ML estimates for known or invented materials.

Y6Ge2PS3 (space group C2/m, monoclinic); ML-r2SCAN+rVV10; 650 nm reflectance: 34.4 %
Zr3TiO8 (space group I-42m); ML-DFT (r2SCAN); elastic constant C13: 118 GPa
AgKUBr6 (space group P-31c, trigonal); ML-r2SCAN+U; predicted minimum direct energy gap: 1.54 eV
Sr5I4In4 (space group I4/m); ML-DFT (r2SCAN); minimum phonon thermal conductivity: 0.309 W m⁻¹ K⁻¹
C12H10Br3N2Au (space group P-1, triclinic); ML-r2SCAN+rVV10; elastic constant C44: 5.7 GPa
RuCoAu2 (space group I-4m2, tetragonal); ML-DFT (r2SCAN); 400–700 nm absorption cross section per volume of a sphere in water in the small-particle limit: 11.6 μm²/μm³
Sr16MgSc7Sn32N24 (space group R3m, rhombohedral); ML-DFT (r2SCAN); real part of the dielectric constant at a wavelength of 633 nm: 6.4
Ba3Ni3Ge2 (space group Cmcm, orthorhombic); ML-DFT (r2SCAN); VLT (10 nm film): 36.5 %